Surrogate-model predictions

1. Imm2 Cu2SnTe3(010) on Fd-3m HfMo2(110): ML-r2SCAN+rVV10 work of separation 2.85 J/m²
2. orthorhombic HfTe₅(010) with an orthorhombic PtSi(101) overlayer: ML-r2SCAN+rVV10 work of separation 0.82 J/m²
3. P4/mbm Mo3B2(100) on P-3m1 BaMg2As2(10-11): ML-r2SCAN+rVV10 (remark: this method failed a lab check: work of separation) work of separation 1.61 J/m²
4. D03 Fe₃Al(100) with a hexagonal WC(10-10) overlayer: ML-r2SCAN+rVV10 work of separation 6.06 J/m²
5. SnSe(111) [Cmcm] with a bcc W(110) overlayer: ML-r2SCAN+rVV10 (remark: this method failed a lab check: work of separation) work of separation 2.83 J/m²
6. R-3 BaSnF6(11-20) on R-3m SrNiF6(10-10): ML-r2SCAN+rVV10 work of separation 0.24 J/m²
7. Pnma Ir2Si(001) on I-42d CuGaS2(101): ML-r2SCAN+rVV10 (remark: this method failed a lab check: work of separation) work of separation 1.72 J/m²
8. interface between Fe(110) and ZrO₂(101) (tetragonal zirconia type): ML-r2SCAN+rVV10 (remark: this method failed a lab check: a work of adhesion's change between two substrates) work of separation 1.78 J/m²